Estimates for ideal, clean interfaces

{"formula": "orthorhombic Cu₂SnTe₃(121)/cubic Ir(111)", "xc": "surrogate r2SCAN+rVV10", "ideal work of separation (W_sep) [J m-2]": 2.45}
{"formula": "hexagonal Pd₂Ge(10-10)/cubic FeNi₃(110)", "xc": "surrogate r2SCAN+rVV10", "ideal work of separation (W_sep) [J m-2]": 3.88}